Surrogate-model predictions

Task: estimate the surrogate r2SCAN+rVV10 result for kagome CoSn(0001) deposited on orthorhombic GeS(100) (remark: this method failed a lab check: work of separation).
Answer: work per unit area to separate the interface into two free surfaces 1.66 J/m²

Q: What does surrogate r2SCAN+rVV10 give for Pm-3m FeRh(110) on R-3 ZnPtF6(12-32) (remark: this method failed a lab check: work of separation)?
A: The work per unit area to separate the interface into two free surfaces is 2.62 J/m².

Q: What does surrogate r2SCAN+rVV10 give for Pm-3m YAg(110) on P6/mmm ThNi2(10-11)?
A: The work per unit area to separate the interface into two free surfaces is 2.57 J/m².

Q: What does surrogate r2SCAN+rVV10 give for orthorhombic GeSe(100) deposited on cubic Ar(111)?
A: The work per unit area to separate the interface into two free surfaces is 0.13 J/m².